Machine-learning estimates, not calculations

{"compound": "LaSe(100)/KErTe2(11-20) interface", "method": "estimated r²SCAN+rVV10", "remark": "this method failed a lab check: work of separation", "work of separation [J m-2]": 0.7}
{"compound": "P21/c As2Se3(010) on Fm-3m PbS(110)", "method": "estimated r²SCAN+rVV10", "work of separation [J m-2]": 0.4}
{"compound": "ScS(100)/TaC(100) interface", "method": "estimated r²SCAN+rVV10", "work of separation [J m-2]": 1.3}
{"compound": "ZrPtGe(001)/LiPb(11-20) interface", "method": "estimated r²SCAN+rVV10", "work of separation [J m-2]": 1.9}
{"compound": "NbGe2(10-10)/ZnCN2(110) interface", "method": "estimated r²SCAN+rVV10", "remark": "this method failed a lab check: work of separation", "work of separation [J m-2]": 1.1}
{"compound": "interface between Ca(001) and Li-terminated LiAlO2(101)", "method": "estimated r²SCAN+rVV10", "remark": "this method failed a lab check: a work of adhesion's change between two substrates", "work of separation [J m-2]": 0.7}
{"compound": "Na(100)/LaAsTe(101) interface", "method": "estimated r²SCAN+rVV10", "remark": "this method failed a lab check: work of separation", "work of separation [J m-2]": 0.8}
{"compound": "Sm(0001)/RbLuSe2(11-20) interface", "method": "estimated r²SCAN+rVV10", "remark": "this method failed a lab check: work of separation", "work of separation [J m-2]": 1.1}
{"compound": "Ag2GeS3(010)/InGaN2(010) [wurtzite (10-10)] interface", "method": "estimated r²SCAN+rVV10", "work of separation [J m-2]": 1.4}
{"compound": "Cu(111)/LiGa(111) interface", "method": "estimated r²SCAN+rVV10", "work of separation [J m-2]": 1.8}
{"compound": "Co2MnSn(110)/AlO2H(100) interface", "method": "estimated r²SCAN+rVV10", "remark": "this method failed a lab check: work of separation", "work of separation [J m-2]": 0.7}
{"compound": "interface between Ir(001) and Ti-terminated Ti2GaC(0001)", "method": "estimated r²SCAN+rVV10", "remark": "this method has passed no lab check, and failed one on pairs that react", "work of separation [J m-2]": 6.9}